| Formula | Theory | Remark | CBM of the second layer relative to the first layer [eV] |
|---|---|---|---|
| β-Al₀.₇₅In₀.₂₅GaO₃/β-Al₀.₇₅Ga₁.₂₅O₃ interface grown on β-Al₂O₃(2̄01) | an ML model of a dielectric-dependent hybrid + SOC | this method failed a lab check | 0.16 |
| β-Al₀.₇₅In₀.₅Ga₀.₇₅O₃/β-Al₀.₇₅In₀.₂₅GaO₃ interface grown on β-Al₀.₇₅Ga₁.₂₅O₃(010) | an ML model of a dielectric-dependent hybrid + SOC | this method failed a lab check | 0.63 |
| SrSnO₃/SrHfO₃ interface grown on NdGaO₃(001) | an ML model of a dielectric-dependent hybrid + SOC | this method failed a lab check | 1.89 |
| β-Al₀.₂₅In₀.₂₅Ga₁.₅O₃/β-Al₁.₂₅Ga₀.₇₅O₃ interface grown on β-Al₀.₂₅Ga₁.₇₅O₃(2̄01) | an ML model of a dielectric-dependent hybrid + SOC | this method failed a lab check | 0.95 |
| YAl₀.₅In₀.₅O₃/K₀.₅Ag₀.₅NbO₃ interface grown on KTaO₃(001) | an ML model of a dielectric-dependent hybrid + SOC | this method failed a lab check | -2.82 |
| BaSnO₃/LaSc₀.₂₅Y₀.₇₅O₃ interface grown on PrScO₃(001) | an ML model of a dielectric-dependent hybrid + SOC | this method failed a lab check | 3.86 |
| AgNbO3/LaAl0.5Sc0.5O3 on NaNbO3(001) | an ML model of a dielectric-dependent hybrid + SOC | this method failed a lab check | 3.25 |
| PbHfO₃/CaSnO₃ interface grown on La₀.₅Y₀.₅ScO₃(001) | an ML model of a dielectric-dependent hybrid + SOC | this method failed a lab check | 0.00 |
| β-AlGaO₃/β-AlIn₀.₅Ga₀.₅O₃ interface grown on β-Al₀.₇₅Ga₁.₂₅O₃(001) | an ML model of a dielectric-dependent hybrid + SOC | this method failed a lab check | -0.90 |
| PbZr₀.₂₅Sn₀.₇₅O₃/Ba₀.₅Sr₀.₅Zr₀.₂₅Hf₀.₇₅O₃ interface grown on Sr₀.₅Pb₀.₅TiO₃(001) | an ML model of a dielectric-dependent hybrid + SOC | this method failed a lab check | 1.49 |
| SrZr0.25Hf0.75O3/LaScO3 on SrZr0.25Sn0.75O3(001) | an ML model of a dielectric-dependent hybrid + SOC | this method failed a lab check | 0.45 |
| PbTiO₃/KNb₀.₇₅Sb₀.₂₅O₃ interface grown on LSAT(001) | an ML model of a dielectric-dependent hybrid + SOC | this method failed a lab check | -0.48 |